ML-DFT-r2SCAN gives orthorhombic NaCsS (Pnma, No. 62) a low-frequency dielectric constant of 9.2. ML-r²SCAN+U and HSE06 gives Lu2TiO5 (I-4) a low-frequency dielectric constant of 15.4. ML-r²SCAN and HSE06 gives triclinic Y4GePbW2Cl16 (P-1, No. 2) a low-frequency dielectric constant of 9.5. ML-r²SCAN and r²SCAN+rVV10 predicts that monoclinic C14H13PS (P2_1, No. 4) has a low-frequency dielectric constant of 3.76. ML-DFT-r2SCAN predicts that orthorhombic KInO2 (Pmmm, No. 47) has a low-frequency dielectric constant of 10.8. ML-DFT-r2SCAN gives Mg2SiO4 (Imma) a low-frequency dielectric constant of 7.9. ML-PBEsol+U predicts that rhombohedral Ca4IrO6 (R-3c, No. 167) has a low-frequency dielectric constant of 18.0. ML-DFT-r2SCAN gives orthorhombic Na2SiO3 (Cmc2_1, No. 36) a low-frequency dielectric constant of 5.26. ML-DFT-r2SCAN predicts that monoclinic Mg5SnO4(BO3)2 (P2/m, No. 10) has a low-frequency dielectric constant of 8.3. ML-DFT-HSE06 predicts that monazite LaPO4 has a low-frequency dielectric constant of 12.5. ML-r²SCAN and r²SCAN+rVV10 predicts that trigonal Cs8Nb6Sb4S13 (P3_1, No. 144) has a low-frequency dielectric constant of 8.4. ML-r²SCANh gives tetragonal Ba2ScBi3O8 (P4/nbm, No. 125) a low-frequency dielectric constant of 24.0. ML-HSE06+D3 predicts that CuAlGe2P4 (I-42m) has a low-frequency dielectric constant of 12.0. ML-r²SCAN and r²SCAN+rVV10 predicts that tetragonal BaGe2F6 (I-4m2, No. 119) has a low-frequency dielectric constant of 9.0. ML-r²SCAN+U and HSE06 predicts that C4H14N2O10Te2V2 (P21/c) has a low-frequency dielectric constant of 8.1. ML-DFT-HSE06 gives orthorhombic K4AuOBr (Cmcm, No. 63) a low-frequency dielectric constant of 9.8.